Q: What does ML-DFT (r2SCAN) give for cubic ordered In0.5Ga0.5Co2 in Ia-3d?
A: The formation energy is 0.06 eV/atom.

Task: estimate the ML-r²SCAN+rVV10 with HSE06 band edges result for a Ta3B2(110) [P4/mbm]/dicalcium silicide (100) [Pnma] Schottky contact (remark: this method failed a lab check).
Answer: electron barrier 0.10 eV

Task: estimate the ML-r²SCAN with HSE06 band edges result for interstitial H in CuZn3InS5 in P1 (in the growth that favours it most) (remark: further charges may be stable).
Answer: formation energy with Fermi level in mid gap 1.70 eV

Task: estimate the ML-DFT (r2SCAN) result for cubic Y2Mg5Al7AgAs6 in Im-3m.
Answer: phonon-limited resistivity at 300 K 40.5 μΩ cm

Q: What does ML-DFT (r2SCAN) give for Ba8Ga8O19 in C2/m?
A: The mean electron effective mass is 0.66 m_e.

Task: estimate the ML-hybrid DFT (HSE06) result for orthorhombic Fe3O2(MoO3) in Pbam.
Answer: electronic permittivity 6.45

Q: What does ML-DFT (r2SCAN) give for BiNbS in P213?
A: The bulk modulus is 99 GPa.

Q: What does ML-DFT (r2SCAN) give for strontium in copper at 400 K?
A: The free energy of segregation to grain boundaries is -2.00 eV.

Task: estimate the ML-hybrid DFT (HSE06) result for Al on Ge's site in BeGeAs2 in I-42d (remark: further charges may be stable).
Answer: transition level above valence band (0/-1) 0.04 eV

Task: estimate the ML-DFT (r2SCAN) result for hexagonal SrYCu4Al2 in P-6m2.
Answer: shear modulus 34.4 GPa

Task: estimate the ML-r²SCAN+rVV10 result for the monoclinic Bi3SbSe6(10-1) surface in P2_1/m.
Answer: ionization energy 5.17 eV

Q: What does ML-r²SCAN+U give for cubic Sr8Ti5Re3O24 in Pm-3m?
A: The formation energy is -3.08 eV/atom.

Task: estimate the ML-hybrid DFT (HSE06) result for monoclinic BaAsS2 in C2.
Answer: estimated band gap 2.04 eV

Task: estimate the ML-DFT (r2SCAN) result for the tetragonal ZnGeN2(110) surface in I-42d (from the bulk band edges).
Answer: ionization energy 6.20 eV

Task: estimate the ML-DFT (r2SCAN) result for the (310) surface of Ta5In3 in I4/mcm.
Answer: work function 4.18 eV

Q: What does ML-r²SCAN+D3 give for amorphous Sb20Ga13Te55S12 (remark: a learned potential made the glass)?
A: The formation energy is -0.15 eV/atom.